Crystal	Theory	Remark	Work of interfacial separation [J/m²]
cubic Ca(100)/cubic Co(100) interface	ML-r²SCAN+rVV10	this method failed a lab check	2.01